# Estimates from a network trained on simulations for known or invented materials (not simulated directly)

| Formula | Space group | Case | Method | Remark | Result |
|---|---|---|---|---|---|
| amorphous Fe77P18Nb5 | - | - | ML-r2SCAN | a learned potential made the glass | ΔE_form -0.1 eV per atom |
| Sc2Ga4O9 | P-3c1 | (11-20) surface | an ML model of the study of adsorption in HSE06 (starting from r2SCAN's structures) | - | E_ads(H) from HSE06 -0.3 eV |
| Cu2HfSeTe2 | C2/m | copper antisite on the hafnium site, at the chemical potential limit most favorable to the defect | ML-r2SCAN with HSE06 band edges | further charges may be stable | defect formation energy at mid-gap 1.2 eV |
| Sc2HfO4S | Pc | - | ML-r2SCAN+rVV10 | - | enthalpy of formation -3.5 eV per atom |
| Si0.5625Ge0.4375/Si0.96875Sn0.03125 on GaAs(001) | - | - | ML-HSE06 + spin-orbit coupling | this method failed a lab check | valence band offset (Si0.5625Ge0.4375 relative to Si0.96875Sn0.03125) 0.2 eV |
| InP0.75As0.25/ZnTe0.25Se0.75 heterojunction, coherently strained to (001)-oriented GaAs | - | - | ML-HSE06 + spin-orbit coupling | this method failed a lab check | valence band offset (InAs0.25P0.75 relative to ZnSe0.75Te0.25) 0.3 eV |
| PdTiO4 | Cmmm | - | ML-r2SCANh | - | predicted band-gap energy 0.9 eV |
| a-Mg0.75Si0.22Ti0.03O0.956N0.196 | - | - | an ML model of a learned potential | - | mass per unit volume 2.9 g/cc |
| monolayer α-In2Se3 (octahedral In down) on RhTe2 | - | - | ML-r2SCAN+rVV10 | - | unrelaxed work of separation W_sep 0.3 J/m² |
| Ca3GaN3 | P-1 | (010) facet | an ML model of the study of adsorption in HSE06+D4 (starting from r2SCAN+rVV10's structures) | - | ΔE_O* (HSE06+D4) 0.3 eV |
| MoN4SrZn2 | Pnma | (011) facet | ML-r2SCAN | - | VBM depth below vacuum 4.1 eV |
| VS5 | C222 | S and V on each other's sites, charge: 0 | ML-r2SCAN+rVV10 | - | close anti-site pair energy 3.0 eV |
| BaSi on top of InAs(100) | - | - | ML-r2SCAN with HSE06 band edges | this method failed a lab check | electron injection barrier -0.6 eV |
| Ta2Ti3AlF21 | P-1 | - | ML-r2SCAN+U and HSE06 | - | high-frequency dielectric constant ε_∞ 2.3 |
| bilayer ScO(OH)2 | - | - | ML-r2SCAN+rVV10 | this method failed a lab check | W_sep 0.75 J/m² |
| Ga0.9375Al0.0625Sb/Al0.9375In0.0625Sb heterojunction, coherently strained to (001)-oriented In0.875Al0.125As | - | - | ML-HSE06 + spin-orbit coupling | this method failed a lab check | conduction band offset (In0.0625Al0.9375Sb relative to Al0.0625Ga0.9375Sb) 0.2 eV |
| AuNb2Zn | P2_1/m | - | ML-r2SCAN | - | plasma frequency 4.6 eV |
| H3NaZn | Pnma | neutral missing hydrogen atom, H-rich limit | ML-r2SCAN | - | formation energy 1.0 eV |
| PbTi0.25Zr0.75O3/CaHfO3 heterojunction, coherently strained to (001)-oriented KTa0.75Nb0.25O3 | - | - | an ML model of a dielectric-dependent hybrid + spin-orbit coupling | this method failed a lab check | conduction band offset (CaHfO3 relative to PbZr0.75Ti0.25O3) 2.3 eV |
| Sc3S4 | C2/m | - | ML-r2SCAN | - | shear modulus G 49 GPa |
| a-(SiO2)0.519(K2O)0.244(P2O5)0.237 | - | - | ML-r2SCAN+rVV10 | a learned potential made the glass | ΔE_form -2.6 eV per atom |
| S in the Ni matrix (T = 750 K) | - | - | ML-r2SCAN | - | grain-boundary segregation free energy ΔG_seg -1.2 eV |
| Rh3Ta | P6_3/mmc | - | ML-r2SCAN | - | shear modulus G 148 GPa |
| Ni2P2Zn | I4/mmm | - | ML-PBEsol | - | enthalpy of formation -0.4 eV per atom |